At the ML-r2SCAN+rVV10 level, CdH26C16S3N10O18 [C2/c] shows a spacing of the two lowest CBs of 0.02 eV.
According to ML-r2SCAN, orthorhombic BaMgPdS3 [Cmcm] has an estimated band gap volume deformation potential of 1.06 eV.